Estimated by a model fitted to DFT

Calculations on Ga on Si's site next to interstitial Cr in 4H-SiC (space group P63mc) with ML-predicted HSE06 (remark: shallow levels aren't counted) yield a +1/0 level, VBM-referenced of 1.6 eV. With surrogate HSE06, we obtain for W on Hf's site next to interstitial Mn in ferroelectric orthorhombic HfO2 (remark: shallow levels aren't counted) a +3/+2 charge-state transition energy above the VBM of 2.79 eV. Calculations on the Be_Zr-P_Zr pair in monoclinic ZrO2 with ML-predicted HSE06 (remark: shallow levels aren't counted) yield a +3/+2 ionization level above the VBM of 0.23 eV. With ML-HSE06, we obtain for Mn replacing an Al atom beside a Cd_Al substitution in wurtzite AlN (space group P63mc) (remark: shallow levels aren't counted) a location of ε(+1/0) above the valence band edge of 1.11 eV.